Estimated by a model fitted to DFT

Compound	Functional	Remark	Work of separation W_sep [J/m^2]
V3Si(110)/Ru5Si3(110) interface	ML-r²SCAN+rVV10	-	5.65
Mo(110)/CaGa2As2(11-20) interface	ML-r²SCAN+rVV10	this method failed a lab check: work of separation	2.61
C2/m CuAl(11-2) on I-42m Cu2HgGeS4(103)	ML-r²SCAN+rVV10	this method failed a lab check: work of separation	1.41
Ti2O(01-11)/Cd(10-10) interface	ML-r²SCAN+rVV10	-	2.19